## Tb2GeB2O8 (space group Pbcn)
ML-r2SCAN shifted to the HSE06 gap results
Abbe number: 67